Calculated results with some random noise added

approximate HSE06 gives a nearest-neighbor pair of a Ta_Hf substitution and scandium on the hafnium site in polar orthorhombic HfO2 (remark: some electrons of Sc_Hf–Ta_Hf(-5) may be the host's own; Sc_Hf–Ta_Hf(-5) may not be converged; some electrons of Sc_Hf–Ta_Hf(-6) may be the host's own; Sc_Hf–Ta_Hf(-6) may not be converged) a (-5/-6) level measured from the valence band maximum of 5.52 eV.